# Approximate values from a learned model

Formula, Symmetry, Method, Result
tetragonal HfNiS, P4/nmm, ML-r2SCAN+rVV10, unsigned degree of spin polarisation at EF 2.6 %
tetragonal Al2FeIr4Mg, P4/mmm, ML-r²SCAN, d(log moment)/d(log volume) 0.36
Tc6CuSb2, P-62m, ML-r²SCAN, K 203 GPa
triclinic Mg2Na12O17W3, P-1, ML-r2SCAN + SOC, conduction-electron spin splitting 0.0 meV